Q: What does an ML model of a dielectric-dependent hybrid + SOC give for the Ba0.5Pb0.5Ti0.5Ge0.5O3/PbSnO3 heterojunction, pseudomorphic on BaTi0.25Ge0.75O3(001) (remark: this method failed a lab check)?
A: The VBO (Ba0.5Pb0.5Ti0.5Ge0.5O3 relative to PbSnO3) is 0.2 eV.

Q: What does an ML model of a dielectric-dependent hybrid + SOC give for β-In0.25Ga1.75O3/β-Al0.75In0.5Ga0.75O3 on β-In0.5Ga1.5O3(−201) (remark: this method failed a lab check)?
A: The VBO (β-In0.25Ga1.75O3 relative to β-Al0.75In0.5Ga0.75O3) is -0.1 eV.

Q: What does an ML model of a dielectric-dependent hybrid + SOC give for the β-(Al0.25Ga0.75)2O3/β-Al1.25In0.25Ga0.5O3 heterojunction, pseudomorphic on β-Al0.75Ga1.25O3(010) (remark: this method failed a lab check)?
A: The VBO (β-Al0.5Ga1.5O3 relative to β-Al1.25In0.25Ga0.5O3) is 0.2 eV.

Task: estimate the ML model of a dielectric-dependent hybrid + SOC result for the PbTiO3/Ba0.5Ca0.5Hf0.5Ti0.5O3 heterojunction, pseudomorphic on SrTiO3(001) (remark: this method failed a lab check).
Answer: VBO (PbTiO3 relative to Ba0.5Ca0.5Hf0.5Ti0.5O3) 1.4 eV

Task: estimate the ML model of a dielectric-dependent hybrid + SOC result for the β-(Al0.25Ga0.75)2O3/β-(Al0.625Ga0.375)2O3 heterojunction, pseudomorphic on β-Ga2O3(001) (remark: this method failed a lab check).
Answer: VBO (β-Al0.5Ga1.5O3 relative to β-Al1.25Ga0.75O3) 0.2 eV

Task: estimate the ML model of a dielectric-dependent hybrid + SOC result for the K0.5Ag0.5Ta0.5Nb0.5O3/Y0.5Bi0.5GaO3 heterojunction, pseudomorphic on KTaO3(001) (remark: this method failed a lab check).
Answer: VBO (K0.5Ag0.5Ta0.5Nb0.5O3 relative to Y0.5Bi0.5GaO3) -0.6 eV

Task: estimate the ML model of a dielectric-dependent hybrid + SOC result for PbTiO3/BaTiO3 on LSAT(001) (remark: this method failed a lab check).
Answer: VBO (PbTiO3 relative to BaTiO3) 1.0 eV

Task: estimate the ML model of a dielectric-dependent hybrid + SOC result for the KSbO3/SrHf0.25Ti0.75O3 heterojunction, pseudomorphic on BiIn0.5Y0.5O3(001) (remark: this method failed a lab check).
Answer: VBO (KSbO3 relative to SrHf0.25Ti0.75O3) -0.3 eV

Task: estimate the ML model of a dielectric-dependent hybrid + SOC result for the PbTiO3/AgNbO3 heterojunction, pseudomorphic on La0.5Y0.5ScO3(001) (remark: this method failed a lab check).
Answer: VBO (PbTiO3 relative to AgNbO3) 0.3 eV

Task: estimate the ML model of a dielectric-dependent hybrid + SOC result for the SrSnO3/CaSnO3 heterojunction, pseudomorphic on Sr0.5Pb0.5HfO3(001) (remark: this method failed a lab check).
Answer: VBO (SrSnO3 relative to CaSnO3) 0.1 eV

Q: What does an ML model of a dielectric-dependent hybrid + SOC give for the BaTiO3/AgTa0.25Sb0.75O3 heterojunction, pseudomorphic on BaTiO3(001) (remark: this method failed a lab check)?
A: The VBO (BaTiO3 relative to AgTa0.25Sb0.75O3) is -0.2 eV.

Q: What does an ML model of a dielectric-dependent hybrid + SOC give for the β-Ga2O3/β-Al1.25In0.5Ga0.25O3 heterojunction, pseudomorphic on β-Al0.75Ga1.25O3(001) (remark: this method failed a lab check)?
A: The VBO (β-Ga2O3 relative to β-Al1.25In0.5Ga0.25O3) is 0.0 eV.

Task: estimate the ML model of a dielectric-dependent hybrid + SOC result for the SrSnO3/BiAl0.25Sc0.75O3 heterojunction, pseudomorphic on LaScO3(001) (remark: this method failed a lab check).
Answer: VBO (SrSnO3 relative to BiAl0.25Sc0.75O3) -1.4 eV

Task: estimate the ML model of a dielectric-dependent hybrid + SOC result for the β-Ga2O3/β-Al0.75In0.5Ga0.75O3 heterojunction, pseudomorphic on β-Al0.75Ga1.25O3(010) (remark: this method failed a lab check).
Answer: VBO (β-Ga2O3 relative to β-Al0.75In0.5Ga0.75O3) -0.1 eV

Task: estimate the ML model of a dielectric-dependent hybrid + SOC result for PbHf0.5Ti0.5O3/KTaO3 on PbHf0.5Ti0.5O3(001) (remark: this method failed a lab check).
Answer: VBO (PbHf0.5Ti0.5O3 relative to KTaO3) 0.9 eV

Q: What does an ML model of a dielectric-dependent hybrid + SOC give for the K0.5Ag0.5Nb0.5Sb0.5O3/Sr0.5Pb0.5ZrO3 heterojunction, pseudomorphic on KTa0.5Sb0.5O3(001) (remark: this method failed a lab check)?
A: The VBO (K0.5Ag0.5Nb0.5Sb0.5O3 relative to Sr0.5Pb0.5ZrO3) is -1.0 eV.